Machine-learning estimates, not calculations

Within ML-r²SCAN+rVV10, body-centered cubic Li(111) deposited on rhombohedral KLaS$_{2}$(10-14) (remark: this method failed a lab check: work of separation) is found to have a work of separation (WoS) of 0.62 J/m2. Within ML-r²SCAN+rVV10, TaN(10-10) (P-62m) deposited on tetragonal Ta$_{2}$Si(112) is found to have a work of separation (WoS) of 5.47 J/m2. Within ML-r²SCAN+rVV10, P63/mmc Os(0001) on I4/mcm CoSn2(100) is found to have a work of separation (WoS) of 2.71 J/m2. Within ML-r²SCAN+rVV10, Pm-3m TmTl(110) on Immm Ti3B4(001) is found to have a work of separation (WoS) of 2.47 J/m2. Within ML-r²SCAN+rVV10, cubic Ir(110) deposited on hexagonal MnAs(10-10) is found to have a work of separation (WoS) of 3.85 J/m2. Within ML-r²SCAN+rVV10, P-6m2 WC(11-20) on Pnnm CuSe2(010) is found to have a work of separation (WoS) of 2.4 J/m2. Within ML-r²SCAN+rVV10, cubic LaPd$_{3}$(110) deposited on β-Co(111) is found to have a work of separation (WoS) of 3.01 J/m2. tetragonal Ta$_{2}$Si(112) deposited on cubic PrB$_{6}$(111) was studied in ML-r²SCAN+rVV10, where its work of separation (WoS) equals 3.27 J/m2. Within ML-r²SCAN+rVV10, Pnma PtSi(011) on P6/mmm YGa2(11-20) is found to have a work of separation (WoS) of 2.22 J/m2. Fm-3m Ag(100) on I-42d ZnSnSb2(100) was studied in ML-r²SCAN+rVV10 (remark: this method failed a lab check: work of separation), where its work of separation (WoS) equals 1.05 J/m2. Within ML-r²SCAN+rVV10, Pm-3m LuMg(110) on Fm-3m CoSi2(111) is found to have a work of separation (WoS) of 3.18 J/m2. Within ML-r²SCAN+rVV10, face-centered cubic Ag(111) deposited on monoclinic CoGe(110) is found to have a work of separation (WoS) of 2.12 J/m2. tetragonal FePt(001) deposited on hexagonal LaSeF(10-10) was studied in ML-r²SCAN+rVV10 (remark: this method failed a lab check: work of separation), where its work of separation (WoS) equals 0.79 J/m2. hexagonal AlN(11-20) deposited on rhombohedral perovskite PrAlO$_{3}$(10-14) was studied in ML-r²SCAN+rVV10, where its work of separation (WoS) equals 2.01 J/m2. Within ML-r²SCAN+rVV10, cubic Fe$_{3}$O$_{4}$(110) deposited on face-centered cubic Ag(110) is found to have a work of separation (WoS) of 1.26 J/m2. Within ML-r²SCAN+rVV10, tetragonal Pt$_{2}$Si(112) deposited on CsCl-type HoRh(100) is found to have a work of separation (WoS) of 3.81 J/m2.